Estimates for ideal, clean interfaces

HfIr3(100) on HfW2(111) | ML-estimated r2SCAN+rVV10 | ideal work of separation (W_sep) 6.8 J/m^2
AlAs(110) on Cs2O(10-14) | ML-estimated r2SCAN+rVV10 | ideal work of separation (W_sep) 0.46 J/m^2
LaMg2(110) on TaB2(10-11) | ML-estimated r2SCAN+rVV10 | ideal work of separation (W_sep) 2.66 J/m^2
Fm-3m Co2FeAl(100) on F-43m DyNiSb(100) | ML-estimated r2SCAN+rVV10 (remark: this method failed a lab check: work of separation) | ideal work of separation (W_sep) 3.04 J/m^2
hexagonal ZnS(10-10) on LaSeF(10-12) | ML-estimated r2SCAN+rVV10 | ideal work of separation (W_sep) 0.78 J/m^2
CoGa(110) on MgAu(111) | ML-estimated r2SCAN+rVV10 | ideal work of separation (W_sep) 2.24 J/m^2
Bi(0001) on YAg(111) | ML-estimated r2SCAN+rVV10 | ideal work of separation (W_sep) 1.8 J/m^2
Pd3S(001) on RhSi(110) | ML-estimated r2SCAN+rVV10 | ideal work of separation (W_sep) 2.73 J/m^2
Hf3Al3C5(0001) on Ni2B(101) | ML-estimated r2SCAN+rVV10 | ideal work of separation (W_sep) 3.89 J/m^2
P63/mmc Nd(0001) on Fm-3m NiSi2(111) | ML-estimated r2SCAN+rVV10 | ideal work of separation (W_sep) 3.47 J/m^2
Co2MnGa(110) on CaO(100) | ML-estimated r2SCAN+rVV10 (remark: this method failed a lab check: work of separation) | ideal work of separation (W_sep) 1.1 J/m^2
KBr(110) on Li2S(110) | ML-estimated r2SCAN+rVV10 | ideal work of separation (W_sep) 0.3 J/m^2